Machine-learning estimates, not calculations

[ML-estimated r2SCAN+rVV10] cubic V₃Sn (100) with a bcc Ta (110) overlayer: interface separation energy = 4.19 J m-2
[ML-estimated r2SCAN+rVV10] Si₂N₂O (010) covered by Sn (100) (remark: this method failed its lab check): work of interfacial separation per unit area = 1.12 J m-2
[ML-estimated r2SCAN+rVV10] P21212 Pd7Se4(010) on P4/mmm CoPt(101): interface separation energy = 2.48 J m-2
[ML-estimated r2SCAN+rVV10] tetragonal Ag₂BaGeS₄ (001) with a hexagonal AlN (101̄0) overlayer: interface separation energy = 1.02 J m-2